| Formula | Method | Remark | Schottky barrier height for electrons [eV] |
|---|---|---|---|
| PtGe2 contact on diamond(100) | ML-r2SCAN with HSE06 band edges | this method failed a lab check | 4.65 |